Machine-learning estimates for possibly hypothetical materials (not simulated directly):

With ML-r²SCAN, we obtain for YSr<sub>2</sub>SbO<sub>6</sub> (No. 201) a cohesive energy E<sub>c</sub> of 5.65 eV atom⁻¹.

Calculations on the point defect Rh<sub>Sr</sub> in La<sub>2</sub>SrO<sub>4</sub> (No. 62) with ML-r²SCAN with HSE06 band edges (remark: further charges may be stable) yield a charge-state transition level (-1/0) under the CBM of 1.77 eV.

Calculations on the (331) surface of AuAl2 (Fm-3m) with ML-r²SCAN yield a direction-averaged surface stress (tensile positive) of 0.20 N/m.

With ML-r²SCAN, we obtain for SrCaAg5Pd5 (Pmmm) a maximum Drude plasma frequency of 5.30 eV.

With ML-r²SCAN+rVV10, we obtain for non-crystalline indium tin hafnium aluminum oxide (Sn/(In+Sn+Hf+Al) = 0.21, Hf/(In+Sn+Hf+Al) = 0.2, Al/(In+Sn+Hf+Al) = 0.03) (remark: a learned potential made the glass) an average nearest-neighbor bond length of 2.118 Å.

With ML-r²SCAN+rVV10, we obtain for H<sub>35</sub>C<sub>30</sub>NO<sub>6</sub> (No. 2) a splitting between the lowest and second-lowest conduction bands of 0.14 eV.

Calculations on GaNi<sub>5</sub>Pd<sub>6</sub> (No. 71) with ML-r²SCAN yield a 633 nm reflectance of 67.7 %.

Calculations on La5Y3O12 (I212121) (at 300 K) with ML-r²SCAN yield a ρc_v of 2.06 MJ/(m³ K).

Calculations on V2Ga10Cu5W3 (C2221) with ML-r²SCAN yield a R<sub>min</sub> at the reflectivity dip of 48.8 %.

Calculations on Ac<sub>4</sub>NO<sub>3</sub>Cl<sub>3</sub> (No. 186) with ML-r²SCAN yield a vibrational contribution to the free energy at 100 K of 33.5 meV per atom.

With ML-r²SCAN+U shifted to the HSE06 gap, we obtain for V<sub>2</sub>MgCuZn<sub>2</sub>F<sub>14</sub> (No. 15) an Abbe number of 33.9.

Calculations on W<sub>8</sub>ScBa<sub>7</sub>N<sub>24</sub> (No. 1) with ML-HSE06 yield a predicted SOC-corrected band gap of 0.75 eV.

Calculations on the point defect K<sub>Ba</sub> in BaK<sub>2</sub>S<sub>12</sub>O<sub>12</sub> (No. 13) (Δμ at the growth limit of lowest defect ΔH<sub>f</sub>) with ML-r²SCAN with HSE06 band edges (remark: further charges may be stable) yield a formation energy at the VBM for charge state 0 of 0.64 eV.

With ML-r²SCAN, we obtain for Sr2(SeO4)F2 (C2/c) a vibrational contribution to the free energy at 298 K of 23 meV per atom.

Calculations on Cs6Mg3Si2Sn2S15 (P-1) with ML-r²SCAN yield a vibrational contribution to the free energy at 1000 K of -406 meV per atom.

With ML-r²SCAN, we obtain for Ga<sub>6</sub>CoFe<sub>5</sub> (No. 65) a Fermi-level density of states of 0.328 per eV per atom.